| compound | space group | case | functional | WF [eV] |
|---|---|---|---|---|
| orthorhombic Cr$_{2}$Ca$_{3}$ | Cmcm, No. 63 | (131)-oriented surface | ML-r2SCAN | 2.92 |
| orthorhombic TiTa$_{2}$Si$_{6}$ | C222, No. 21 | (130)-oriented surface | ML-r2SCAN | 4.22 |
| cubic Sr$_{2}$Ca$_{6}$Rh | Fm$\bar{3}$m, No. 225 | (221)-oriented surface | ML-PBEsol | 2.75 |
| orthorhombic CaLaSi$_{2}$ | Pmmn, No. 59 | (001)-oriented surface | ML-r2SCAN | 2.13 |
| Mn12V18Sn5Sb5 | R3m | (11-20) surface | ML-r2SCAN | 4.26 |
| La3Ir7Pd4 | C2/m | (100) surface | ML-r2SCAN | 3.51 |
| Y6TeSe5 | C2/m | (11-1) surface | ML-r2SCAN | 2.79 |
| monoclinic La$_{3}$Sc$_{5}$Co$_{2}$Ni$_{4}$Os$_{3}$ | C2/m, No. 12 | (100)-oriented surface | ML-r2SCAN | 2.82 |